Estimated by a model fitted to DFT

ML-r2SCAN+rVV10 gives the Nb$_{5}$N$_{6}$(0001)/tantalum dioxide (100) interface a work of separation W$_{sep}$ of 2.16 J/m^2.

ML-r2SCAN+rVV10 predicts that P63/mmc Lu(10-11) on R-3m YOF(0001) (remark: this method failed a lab check: work of separation) has a work of separation W$_{sep}$ of 1.18 J/m^2.

ML-r2SCAN+rVV10 gives the dicobalt boride (110)/Ti$_{2}$AlN(0001) interface a work of separation W$_{sep}$ of 5.57 J/m^2.

ML-r2SCAN+rVV10 predicts that the ruthenium aluminide (100)/aluminum carbide (0001) interface (remark: this method failed a lab check: work of separation) has a work of separation W$_{sep}$ of 3.75 J/m^2.

ML-r2SCAN+rVV10 predicts that the LaCu$_{2}$(10$\bar{1}$0)/gold(111) interface has a work of separation W$_{sep}$ of 2.72 J/m^2.

ML-r2SCAN+rVV10 gives the niobium phosphide (001)/niobium gallium carbide (10$\bar{1}$0) interface a work of separation W$_{sep}$ of 2.94 J/m^2.

ML-r2SCAN+rVV10 predicts that the LiGa(100)/TaIr$_{3}$(100) interface has a work of separation W$_{sep}$ of 3.91 J/m^2.

ML-r2SCAN+rVV10 predicts that Im-3m Nb(111) on P63/mcm Zr5Al3C(0001) has a work of separation W$_{sep}$ of 4.48 J/m^2.

ML-r2SCAN+rVV10 gives the lanthanum monotelluride (100)/gold(111) interface a work of separation W$_{sep}$ of 1.82 J/m^2.

ML-r2SCAN+rVV10 gives P-3m1 Ta2C(0001) on Im-3m W(100) a work of separation W$_{sep}$ of 5.7 J/m^2.

ML-r2SCAN+rVV10 predicts that the Ti$_{2}$AlC(0001)/scandium monosilicide (001) interface has a work of separation W$_{sep}$ of 3.2 J/m^2.

ML-r2SCAN+rVV10 predicts that the tantalum tetratelluride (100)/pentavanadium trisilicide (100) interface has a work of separation W$_{sep}$ of 2.68 J/m^2.